Neural-network predictions for materials that may not exist (not simulated directly)

[ML-r²SCAN+rVV10] amorphous Te42Zr42Si16 oxide (remark: a learned potential made the glass): Young's modulus of elasticity = 67 GPa
[ML-r²SCAN+rVV10] amorphous Hf45Si24Zr20Y11 oxynitride with 48% N (remark: a learned potential made the glass): Young's modulus of elasticity = 147 GPa
[ML-r²SCAN+rVV10] amorphous S50W26Sn24 oxide (remark: a learned potential made the glass): Young's modulus of elasticity = 45 GPa
[ML-r²SCAN] Co61Ta20B13W6 glass (remark: a learned potential made the glass; the modulus is about 15% above a fully relaxed glass's): Young's modulus of elasticity = 188 GPa
[ML-r²SCAN+rVV10] amorphous Nb2O5-La2O3-SiO2 (molar ratio 75.2:15.2:9.5) (remark: a learned potential made the glass): Young's modulus of elasticity = 68 GPa
[ML-r²SCAN+rVV10] amorphous Sn62W19Ge19 oxide (remark: a learned potential made the glass): Young's modulus of elasticity = 90 GPa
[ML-r²SCAN+rVV10] amorphous Y38Se36Si26 (remark: a learned potential made the glass): Young's modulus of elasticity = 61 GPa
[ML-r²SCAN+rVV10] amorphous WO3-SnO2-Ga2O3 (molar ratio 45.7:45.7:8.7) (remark: a learned potential made the glass): Young's modulus of elasticity = 69 GPa
[ML-r²SCAN+rVV10] amorphous Si56B24Zr20 oxynitride with 6% N (remark: a learned potential made the glass): Young's modulus of elasticity = 65 GPa
[ML-r²SCAN] amorphous N89P7Hf4 (remark: a learned potential made the glass; the modulus is about 15% above a fully relaxed glass's): Young's modulus of elasticity = 46 GPa
[ML-r²SCAN+rVV10] amorphous Si0.76Al0.24O0.94N0.63 (remark: a learned potential made the glass): Young's modulus of elasticity = 152 GPa
[ML-r²SCAN+rVV10] amorphous Hf0.52Ca0.25Ti0.23O0.8N0.63 (remark: a learned potential made the glass): Young's modulus of elasticity = 129 GPa